compound; space group; theory; K0 [GPa]
AlPa2VN6; P21/c; ML-DFT-r2SCAN; 239
HfRh4In3; I4/mmm, no. 139; ML-DFT-r2SCAN; 179
Y14Er9MgScGa15; R3m, no. 160; ML-DFT-r2SCAN; 62
Al2Fe4Sb8P6S31; P-1, no. 2; ML-r2SCAN+rVV10; 25.8
Ba2ScO3Br; P4/nmm, no. 129; ML-DFT-r2SCAN; 58
yttrium oxyfluoride; P4/nmm, no. 129; ML-DFT-r2SCAN; 141
Tl2Mg2O5; P-3m1, no. 164; ML-r2SCAN+rVV10; 108
CaCu9La4; Amm2; ML-DFT-r2SCAN; 64
LiCSc2La4N7; R3m, no. 160; ML-DFT-r2SCAN; 116
Be3Bi2P4; P2, no. 3; ML-r2SCAN+rVV10; 66
Be2Al8SiO16; R3m; ML-DFT-r2SCAN; 217
Li2CaH4; I422, no. 97; ML-r2SCAN+rVV10; 36.6
YMg2Zn10; Fmmm, no. 69; ML-DFT-r2SCAN; 82
SrSc3As3; R-3c, no. 167; ML-DFT-r2SCAN; 57
CuSnVS4; Imma, no. 74; ML-DFT-r2SCAN; 85
TiAl4MoO12; Cm; ML-DFT-r2SCAN; 191
Bi2BeIn2O7; P-421m, no. 113; ML-r2SCAN+rVV10; 127
HfGe23O48; Cmmm; ML-DFT-r2SCAN; 254
NbNi3; R-3m, no. 166; ML-DFT-r2SCAN; 230
SrCu2(TeO3)2I2; P21; ML-DFT-r2SCAN; 33.5
AuInHfO5; P212121, no. 19; ML-DFT-r2SCAN; 146
Ca5SnTe6; C2/m, no. 12; ML-r2SCAN+rVV10; 42.5
Hf8Hg2B11; Pbcm; ML-DFT-r2SCAN; 195
V2SiNi9Ge13; P4/mmm, no. 123; ML-r2SCAN+rVV10; 148